Estimated by a model fitted to DFT

When the cubic LuPd(110)/cubic YbIn(100) interface is calculated with ML-r2SCAN+rVV10, the work of separation is 2.22 J/m². We ran ML-r2SCAN+rVV10 on the cubic Ir2P(111)/cubic GaAs(111)A interface (remark: this method failed a lab check: work of separation) and found that its work of separation is 2.34 J/m². We ran ML-r2SCAN+rVV10 on the tetragonal Zr9S2(001)/tetragonal HfSiS(001) interface and found that its work of separation is 2.07 J/m². When the tetragonal Ti4O5(100)/orthorhombic PdSi(101) interface is calculated with ML-r2SCAN+rVV10, the work of separation is 2.31 J/m².